Neural-network predictions for possibly hypothetical materials.

## CoYO2(O2) in No. 8
ML-r2SCAN results
optical reflectivity at photon energies below E_g: 0.21

## Tl3BiH4O8 in No. 4
ML-HSE06 results
optical reflectivity at photon energies below E_g: 0.14

## RbAg2FeP2O8 in No. 147
ML-r2SCAN+U and HSE06 results
optical reflectivity at photon energies below E_g: 0.09

## K2Ag2HgCl6 in No. 164
ML-HSE06 results
optical reflectivity at photon energies below E_g: 0.08

## AuGaTe2 in R-3m
ML-r2SCAN results
optical reflectivity at photon energies below E_g: 0.32

## RbKMg2H6 in P4/mmm
ML-HSE06 results
optical reflectivity at photon energies below E_g: 0.08

## Ag2CaO4 in No. 88
ML-HSE06 results
optical reflectivity at photon energies below E_g: 0.18

## RbPrSe2 in R-3m
ML-r2SCAN and r2SCAN+rVV10 results
optical reflectivity at photon energies below E_g: 0.15

## YGeSbO6 in P-31c
ML-r2SCAN results
optical reflectivity at photon energies below E_g: 0.10

## BeCN2 in No. 14
ML-r2SCAN and r2SCAN+rVV10 results
optical reflectivity at photon energies below E_g: 0.10

## CaMnSiO4(OH) in P212121
ML-HSE06 results
optical reflectivity at photon energies below E_g: 0.09

## Ca9Ge18P4N8O27 in No. 2
ML-r2SCAN results
optical reflectivity at photon energies below E_g: 0.11